Estimated by a model fitted to DFT

orthorhombic TcP3(100) with a W(100) (Im-3m) overlayer by ML-predicted r2SCAN+rVV10 (remark: this method failed a lab check: work of separation) -> work of interfacial separation 4.3 J/m^2
cubic Al(100) with a tetragonal Sn(100) overlayer by ML-predicted r2SCAN+rVV10 -> work of interfacial separation 1.3 J/m^2
monoclinic MgWO4(110) with a tetragonal TiAl3(101) overlayer by ML-predicted r2SCAN+rVV10 (remark: this method failed a lab check: work of separation) -> work of interfacial separation 1.7 J/m^2
cubic LiGa(100) with a tetragonal InBi(001) overlayer by ML-predicted r2SCAN+rVV10 -> work of interfacial separation 0.9 J/m^2
cubic SrN2O6(111) with a hexagonal Nb4AlC3(0001) overlayer by ML-predicted r2SCAN+rVV10 (remark: this method failed a lab check: work of separation) -> work of interfacial separation 4.3 J/m^2
tetragonal Ca4Bi2O(001) with an orthorhombic CuTe(001) overlayer by ML-predicted r2SCAN+rVV10 (remark: this method failed a lab check: work of separation) -> work of interfacial separation 0.6 J/m^2
TiAl(101) on top of NaTaO3(001) by ML-predicted r2SCAN+rVV10 (remark: this method failed a lab check: a work of adhesion's change between two substrates) -> work of separation (WoS) 1.8 J/m^2
monoclinic ZrSe3(001) with a rhombohedral NdAlO3(10-14) overlayer by ML-predicted r2SCAN+rVV10 -> work of interfacial separation 0.5 J/m^2
cubic ZrW2(111) with a monoclinic MoO2(010) overlayer by ML-predicted r2SCAN+rVV10 -> work of interfacial separation 4.1 J/m^2
orthorhombic AlTaO4(001) with a tetragonal Ca4P2O(001) overlayer by ML-predicted r2SCAN+rVV10 -> work of interfacial separation 1.1 J/m^2
tetragonal NbGa3(001) with an orthorhombic Cu3Ge(001) overlayer by ML-predicted r2SCAN+rVV10 -> work of interfacial separation 2.7 J/m^2
P-43m Cu3TaSe4(110) on Fm-3m MgSe(100) by ML-predicted r2SCAN+rVV10 -> work of interfacial separation 0.5 J/m^2